Learned estimates of DFT results for possibly hypothetical materials (not calculations):

[ML-r2SCAN] crystalline Sc₃Hf electrode on a-HfO₂ (remark: a learned potential made the glass): ideal work of separation with unrelaxed surfaces = 4.42 J m⁻²
[ML-r²SCAN with HSE06's shift] Ca-Nb-O glass (cation ratio Ca:Nb = 86:14) (remark: a learned potential made the glass; this method failed a lab check): predicted Tauc gap energy ET = 4.49 eV
[ML-r²SCAN+rVV10] B3 BeTe(110)/orthorhombic AlGaN₂(010) [wurtzite (10-10)] interface (remark: this method failed a lab check): work of separation = 1.20 J m⁻²
[ML-r2SCAN] ErAl2InN4 in I-42m, at 300 K: lattice contribution to thermal conductivity in the isotopically pure limit = 37 W/m-K
[ML-r²SCAN+rVV10] Cs₂BeSnTe₄(001) in Fddd: VBM depth below vacuum = 4.43 eV
[ML-HSE06] amorphous Ge88Y12 oxynitride with 23% N (remark: a learned potential made the glass): predicted band gap including tail states = 3.68 eV
[ML-r2SCAN] Ru₈Al in I4/mmm: enthalpy of formation = -0.01 eV atom⁻¹
[ML-r²SCAN+rVV10 with HSE06 band edges] ML GeSe on an Ag(111) electrode (remark: this method failed a lab check): electron barrier height = 0.84 eV
[ML-r²SCAN+rVV10] ScHfON glass (39.6 at.% Sc, 4.9 at.% Hf, 28.3 at.% O and 27.2 at.% N) (remark: a learned potential made the glass): E-modulus = 151 GPa
[ML-r²SCAN+rVV10] LiMgPS₄ in I4̄: predicted energy band gap = 3.16 eV
[ML-r²SCAN+rVV10 with HSE06 band edges] hexagonal Mo₂GaC(0001)/B3 AlSb(110) (remark: this method failed a lab check): electron barrier height = 0.77 eV
[ML-r²SCAN on a learned potential's paths] tantalum diarsenide in C2/m, V_{As} migration, path: the easiest: migration barrier Em = 0.86 eV
[ML-r²SCAN+U and HSE06] MgFeAlO₄ in P4₁22: static dielectric constant = 10.6
[ML-r²SCAN+U] Ni₃(TaO₄)₂ in Cmce, neutral O vacancy, O-rich chemical potentials: ΔEf = 5.59 eV
[ML-r²SCAN+rVV10] tetragonal BiOI(001)/cubic LuNiSb(110) interface (remark: this method failed a lab check): work of separation = 0.52 J m⁻²
[ML-HSE06] Rb₉Y₉Zn₂Ga₄Se₁₆S₁₀ in P1̄: high-frequency dielectric constant ε∞ = 4.75
[ML-r2SCAN] Cs6Ta3Bi4O15 in Pm: K0 = 36.9 GPa
[ML-HSE06+SOC] In0.3125Ga0.6875Sb/In0.1875Al0.8125As0.8125Sb0.1875 on InAs(110) (remark: this method failed a lab check): conduction band offset Ec(In₀.₁₈₇₅Al₀.₈₁₂₅As₀.₈₁₂₅Sb₀.₁₈₇₅) − Ec(In₀.₃₁₂₅Ga₀.₆₈₇₅Sb) = -0.02 eV
[ML-r2SCAN] ZnFe8 in I4/mmm, Fe and Zn on each other's sites, charge: 0: energy required to interchange two atoms on nearby lattice sites = -0.06 eV
[ML-r2SCAN] BeGaGeBN₄(110) in I4̄: VBM depth below vacuum = 5.81 eV
[ML-r²SCAN+rVV10 with HSE06 band edges] ML GaTe on a TiN(110) electrode (remark: this method failed a lab check): electron barrier height = 0.44 eV
[ML-r2SCAN] Nb4GeC2S in P-6m2: plasma energy ħω_p = 4.86 eV
[ML-r2SCAN] Pd₃AgBe₂ in P4/mmm: enthalpy of formation = -0.45 eV atom⁻¹
[ML-RPBE] cobalt monosilicide(101) in Pnma: electron work function = 4.78 eV
[ML-r²SCAN+rVV10] bilayer ZnC4H2O4(H2O)2 (remark: this method failed a lab check): work of separation = 0.621 J m⁻²
[ML-r2SCAN] Hf₈Pd₃In in P4/mmm: plasma energy ħω_p = 3.70 eV
[ML-r²SCAN, quasi-harmonic to first order] CsKLiFeF₆ in F4̄3m: mean linear thermal expansion coefficient at room temperature from r2SCAN = 36.2 ppm/°C
[ML-HSE06] magnesium cyanamide in R3̄m, Pt substituting for N (remark: further charges may be stable): ε(0/-) − Ev = 2.91 eV
[ML-r2SCAN] GdY₂AlTeO₉ in Immm, at a temperature of 300 K: lattice contribution to thermal conductivity in the isotopically pure limit = 4.6 W/m-K
[ML-r2SCAN] IrZn in Pm3̄m: r2SCAN plasma frequency = 8.22 eV
[ML-r2SCAN] CePd₅Ge₃ in Pnma: enthalpy of formation = -0.72 eV atom⁻¹
[an ML model of a dielectric-dependent hybrid+SOC] LaAl₀.₇₅Sc₀.₂₅O₃/K₀.₅Ag₀.₅Ta₀.₅Sb₀.₅O₃ heterostructure, coherently strained to (001)-oriented GdScO₃ (remark: this method failed a lab check): valence band offset Ev(LaAl₀.₇₅Sc₀.₂₅O₃) − Ev(K₀.₅Ag₀.₅Ta₀.₅Sb₀.₅O₃) = 0.08 eV